README: all listed values are machine-learned estimates of what the stated method would give and should not be cited as calculations or measurements. Some random noise has been added.

Note that the ML-predicted HSE06 neutral-state binding energy for one Ru atom in place of a host Si atom and substitutional Y side by side in Si (Fd-3m) is 1.9 eV.
For reference, the ML-predicted HSE06 neutral-state binding energy for the first-neighbour pair formed by Sc at a site normally held by Si and a single Ru atom replacing Ge in SiGe (F-43m) is about 1.2 eV.
The value we adopt for the ML-predicted HSE06 pair dissociation energy (energy needed to split the neutral pair into isolated neutral defects) of SiGe, ordered as zinc blende (the real alloy is random) containing the Br-on-Ge substitution and In at a site normally held by Si as nearest neighbours is 2.0 eV.
For the Sc_i defect with Nb substituting for Ge as its nearest neighbour in SiGe, ordered as zinc blende (the real alloy is random), the neutral-pair binding energy (positive when the pair is more stable than its separate neutral parts) expected from ML-predicted HSE06 is 1.7 eV.
Density functional theory with ML-predicted HSE06 puts the defect-pair binding energy (all species neutral, positive for attraction) for a pair of adjacent defects in germanium comprising the Mo_i defect and Bi at a site normally held by Ge at 0.4 eV.
Note on a pair of adjacent defects in SiGe (F-43m) comprising Mg at a site normally held by Ge and one Se atom in place of a host Ge atom: neutral-pair binding energy with ML-predicted HSE06 is 1.8 eV.
The binding energy (neutral pair relative to its separate neutral parts, positive if bound) obtained with ML-predicted HSE06 for Ta at a site normally held by Ge immediately neighbouring the N_i defect in germanium is about 2.9 eV.
